Surrogate-model predictions

Q: What does ML-estimated HSE06 give for the nearest-neighbour configuration of interstitial Fe and substitutional Sn on the Hf site in monoclinic HfO2?
A: The binding energy (positive if they attract) (Sn_Hf(0) + Fe_i(+4) → Sn_Hf–Fe_i(+4)) is 0.23 eV.